* Al₃Sc₄K₁₈CO₁₂ (space group P3m1), Al–K antisite pair, charge: 0: ML-r2SCAN meta-GGA energy to exchange two nearby atoms 2.37 eV
* In₅CoNd (space group P4/mmm), In–Co antisite pair, charge: 0: ML-r2SCAN meta-GGA energy to exchange two nearby atoms 2.23 eV
* FeLu₅Sb₂ (space group Pnma), Fe–Lu antisite pair, charge: 0: ML-r2SCAN meta-GGA energy to exchange two nearby atoms 3.02 eV
* Cs₃SbSe₃ (space group P2₁3), Cs–Sb antisite pair, charge: 0: ML-r2SCAN+rVV10 energy to exchange two nearby atoms 1.39 eV
* CuGeTe₂ (space group I4̄2d), Cu–Ge antisite pair, charge: 0: ML-r2SCAN meta-GGA energy to exchange two nearby atoms 0.56 eV
* SrNiCa4 (space group Pmma), Ca and Sr on each other's sites, charge: 0: ML-r2SCAN meta-GGA energy to exchange two nearby atoms 0.08 eV
* ordered In₀.₂₅Al₀.₇₅N (space group Cm), Al–In antisite pair, charge: 0: ML-r2SCAN meta-GGA energy to exchange two nearby atoms -0.75 eV
* Zr₃YNaCs₈As₈ (space group P222), Y–Na antisite pair, charge: 0: ML-r2SCAN+rVV10 energy to exchange two nearby atoms 0.65 eV
* Al₂ZnRh (space group P6₃mc), Rh–Zn antisite pair, charge: 0: ML-r2SCAN meta-GGA energy to exchange two nearby atoms 1.03 eV
* IrMnCsH₆ (space group P2₁2₁2₁), Ir–H antisite pair, charge: 0: ML-r2SCAN meta-GGA energy to exchange two nearby atoms 2.67 eV
* RuMn₃Sb₄ (space group P3̄m1), Ru–Mn antisite pair, charge: 0: ML-r2SCAN meta-GGA energy to exchange two nearby atoms 0.92 eV
* VMgCuCaSe₄ (space group Cmc2₁), Ca–Mg antisite pair, charge: 0: ML-r2SCAN meta-GGA energy to exchange two nearby atoms 0.64 eV
* Ru₃Ir₂₇MoCu₃Co₆ (space group P1), Mo–Cu antisite pair, charge: 0: ML-r2SCAN meta-GGA energy to exchange two nearby atoms 0.02 eV
* MgAg₂SbS₄ (space group I4̄), S–Ag antisite pair, charge: 0: ML-r2SCAN meta-GGA energy to exchange two nearby atoms 1.72 eV
* AgAlTe2 (space group I-42d), Ag and Al on each other's sites, charge: 0: ML-r2SCAN+rVV10 energy to exchange two nearby atoms 1.43 eV
* ErTa3O9 (space group P21/m), Ta and Er on each other's sites, charge: 0: ML-r2SCAN meta-GGA energy to exchange two nearby atoms 2.48 eV
* HoAgSe2 (space group I41md), Ho and Se on each other's sites, charge: 0: ML-r2SCAN+rVV10 energy to exchange two nearby atoms 7.26 eV
* CuPt₃Rh₄ (space group C2/m), Rh–Pt antisite pair, charge: 0: ML-r2SCAN meta-GGA energy to exchange two nearby atoms -0.17 eV
* Cu₄LuGe₈ (space group I4/mmm), Ge–Cu antisite pair, charge: 0: ML-r2SCAN meta-GGA energy to exchange two nearby atoms 0.67 eV
* YOs2Si (space group P63/mmc), Os and Si on each other's sites, charge: 0: ML-r2SCAN meta-GGA energy to exchange two nearby atoms 1.77 eV
* Ca₃MgTe₄ (space group P4̄3m), Ca–Mg antisite pair, charge: 0: ML-r2SCAN+rVV10 energy to exchange two nearby atoms 0.48 eV
* ScBiTe₃ (space group R3m), Bi–Sc antisite pair, charge: 0: ML-r2SCAN+rVV10 energy to exchange two nearby atoms 0.02 eV
* Co₆V₇ (space group R3̄m), Co–V antisite pair, charge: 0: ML-r2SCAN meta-GGA energy to exchange two nearby atoms 0.30 eV
* Te2MoWO12 (space group Pmmn), Te and W on each other's sites, charge: 0: ML-r2SCAN+U energy to exchange two nearby atoms 0.41 eV